* MnSbMoO6 in P1, at 300 K: ML-r2SCAN+U κ_lat without phonon-isotope scattering 6.7 W/(m·K)
* cubic Ba2NdRuO6 in #225, at T = 300 K: ML-DFT-r2SCAN κ_lat without phonon-isotope scattering 3.5 W/(m·K)
* HgCd2Se2S in Cmc21, at 300 K: ML-r2SCAN+rVV10 κ_lat without phonon-isotope scattering 0.84 W/(m·K)
* orthorhombic Ga3PSe3 in #31: ML-r2SCAN+rVV10 mean κ_lat at 300 K with no phonon–isotope scattering (r2SCAN phonon BTE) 8.6 W/(m·K)